Learned estimates of DFT results for real and hypothetical materials.

Formula, Functional, Remark, Work of separation [J m-2]
C40-structured niobium disilicide (0001)/silver(001) interface, ML-r2SCAN+rVV10, this method failed a lab check, 2.25